Estimated by a model fitted to DFT

estimated hybrid DFT (HSE06) predicts that a sulfur-for-oxygen substitution complexed with an aluminum-for-hafnium substitution in HfO₂ (space group Pca2₁) (remark: shallow levels aren't counted) has an E(3+/5+) - E_VBM of 1.23 eV.